Machine-learning estimates, not calculations

[ML-estimated HSE06] m-HfO2, As substituting for Hf next to an extra Mn atom between lattice sites: binding energy associated with As_Hf(+1) + Mn_i(+1) → As_Hf–Mn_i(+2) = 0.85 eV
[ML-predicted HSE06] θ-Al2O3, nearest-neighbor pair of a manganese atom at an interstitial site and nickel replacing an aluminum atom (remark: shallow levels aren't counted): +1/0 level, VBM-referenced = 3.37 eV
[estimated HSE06] 4H-SiC, Ga on Si's site next to interstitial Fe: binding energy (positive if they attract) (between neutral defects) = 2.63 eV